Every entry in this file is a machine-learned estimate of what the listed functional would return, not a calculated or measured result. Some random noise has been added.

When interstitial C at the interface of Ge(001) with an overlayer of WSi2 (remark: an idealized interface) is treated with ML-r2SCAN, the interface segregation energy is -2.29 eV.
For the relaxed work of separation of the Au(111)/YOF(0001) (rhombohedral oxyfluoride structure) junction incorporating 0.71 ML of C (remark: this method failed a lab check: a work of adhesion's change between two substrates), ML-r2SCAN+rVV10 yields 0.4 J/m2.
For the product of an adsorbed Zn atom falling into the V_Mo defect in monolayer MoTe2, the pair binding energy (energy of the isolated neutral defects minus that of the neutral pair) at the ML-HSE06 level of theory is about 2.91 eV.
Modelling Sn on a host lattice site placed at the Hf5Si3 (Mn5Si3 type)-on-Ge(001) interface (remark: an idealized interface) with ML-r2SCAN, one finds that the segregation energy (minimum dopant energy over interface sites minus its energy within the semiconductor) is about 0.05 eV.
The predicted interstitial trapping energy for the Pd interstitial added to a vacant site bordered by four P in substitutional positions in Ge (remark: all defects neutral), using ML-HSE06, is 3.0 eV.
